At the ML-r²SCAN+rVV10 level, As in dilute solid solution in rhombohedral Sb (antimony) in R-3m shows a dissolution energy from the elemental solute of 0.11 eV. At the ML-r²SCAN+rVV10 level, the (20-1) surface of (NH4)2PaF7 in P21/c (from the bulk band edges) shows an ionization energy of 8.96 eV. At the ML-r²SCAN with HSE06's shift level, amorphous Si10Ge3Se87 (remark: a learned potential made the glass; this method failed a lab check) shows a predicted optical band gap Eg from the Tauc plot of 1.60 eV. At the ML-r²SCAN+rVV10 with HSE06 band edges level, the Hg vacancy (V_Hg) in monoclinic Mg2HgSiTe2Se2 in C2 (growth conditions giving the lowest defect formation energy) (remark: further charges may be stable) shows a ΔHf (EF = E_VBM + Eg/2) of 1.07 eV. At the ML-HSE06 + spin-orbit coupling level, a ZnO/InxAl1−xN (x = 0.375) heterostructure on a (0001) In0.125Ga0.875N substrate (remark: this method failed a lab check) shows a conduction band offset (In0.375Al0.625N relative to ZnO) of 0.04 eV. At the ML-r²SCAN+rVV10 with HSE06 band edges level, Ca (100)/AlP (110) (remark: this method failed a lab check) shows a ΦBn of 0.49 eV. At the ML-r2SCAN meta-GGA level, amorphous La79N11H10 at 2.283 g/cm³ (remark: a learned potential made the glass) shows a dielectric constant κ (static) of 17.9. According to ML-r²SCAN+rVV10, NaCl (110) covered by Mg (0001) (remark: this method failed a lab check) has a work of separation of 0.30 J/m^2. At the ML-r2SCAN meta-GGA level, orthorhombic La14Dy6In9Ni10 in Cmmm shows an enthalpy of formation of -0.50 eV/atom. At the ML-r²SCAN+rVV10 level, ZrN (001) covered by Ti (0001) (remark: this method failed a lab check) shows a work of separation of 3.30 J/m^2. At the ML-r2SCAN meta-GGA level, orthorhombic Sr2Pr2O5(100) in Pnma (remark: 4f levels left out) shows an ionization energy of 4.01 eV. According to ML-r²SCAN+rVV10 with HSE06 band edges, InTaO4 (010) covered by Fe (110) has a ΦBn of 1.44 eV. At the ML-r2SCAN meta-GGA level, K2Hf3Ga2O3F14 in P2 shows a shear modulus of elasticity of 32.1 GPa. At the ML-RPBE level, the (11-20) surface of Ba3Al21Co3Ni2Sb28 in P-6m2 shows an E_ads(H) from RPBE of -0.31 eV. According to ML-r2SCAN meta-GGA, MgZr4O9 in C2/m has an average LTC at 300 K excluding isotope scattering, from r2SCAN Boltzmann transport calculations of 6.4 W/mK. At the ML-r2SCAN meta-GGA level, orthorhombic ThNi5P2 in Immm shows a Drude plasma frequency of 3.10 eV. At the ML-r²SCAN+rVV10 level, the (10-10) surface of Pr2NCl in P63/mmc shows an E_vac − EF of 2.65 eV. At the ML-r²SCAN, quasi-harmonic to first order level, A15 V3Rh shows a mean linear thermal expansion coefficient at 300 K from r2SCAN of 6.4 ppm/°C. At the ML-r²SCAN with HSE06 band edges level, Pm on Ga's site in GaAlP2 in I-42d (in the growth that favours it most) (remark: further charges may be stable) shows a ΔHf (EF = E_VBM + Eg/2) of 2.59 eV. At the ML-r2SCAN meta-GGA level, Al6AsSe4 in Cmcm shows a Drude plasma frequency of 2.59 eV. According to ML-r²SCAN on a learned potential's paths, Ni migration by the vacancy mechanism in CoNi in Pbcm (path: the easiest) has an Em of 1.16 eV. According to ML-HSE06 hybrid DFT, rhombohedral CsVO2NH in R-3 has a predicted band gap Eg of 4.06 eV. According to ML-r2SCAN meta-GGA, LiCeF5 in I41/a (remark: without LO-TO splitting) has a maximum zone-center phonon frequency (no LO-TO splitting) of 538 1/cm. According to ML-r²SCAN with HSE06 band edges, Tb on the Pb site in KPb7Ti15TcO40 in Cm, No. 8 (remark: further charges may be stable; 4f levels left out) has a charge-state transition level (+1/0) referenced to the VBM of 2.16 eV. According to ML-r²SCAN+rVV10, orthorhombic C5H3AgN6 in Amm2 has a shear modulus of elasticity of 8.4 GPa. At the ML-HSE06 hybrid DFT level, Mn9Tl7Mo7F49 in P21/c shows a predicted band gap Eg of 3.15 eV. At the ML-r2SCAN meta-GGA level, the crystalline Ta3MoN4–a-ZrO2 interface, with 7 interfacial O atoms per nm² (remark: a learned potential made the glass; this method failed a lab check) shows an EWF of 5.03 eV. At the ML-HSE06 on a learned potential's paths level, O migration by the vacancy mechanism in YBiO3 in Pnma (charge: -2, path: the easiest) shows an Em of 0.62 eV. At the ML-r2SCAN meta-GGA level, tetragonal ordered ZnTe0.6Se0.4 in P-4m2 (for T = 300 K) shows an isotopically pure lattice thermal conductivity of 10.4 W/mK. At the ML-r2SCAN meta-GGA level, Au2InNdO4 in P-3m1 (remark: 4f levels left out) shows a predicted band gap Eg of 0.98 eV. At the ML-HSE06 + spin-orbit coupling level, MgSe/Al0.8125Ga0.1875P on Al0.625Ga0.375P(110) (remark: this method failed a lab check) shows a valence band offset (MgSe relative to Al0.8125Ga0.1875P) of -0.76 eV. According to an ML model of a learned potential, amorphous Mg47Si30Sc13Ta10 oxynitride with 25% N has a volumetric mass density of 3.77 g cm⁻³.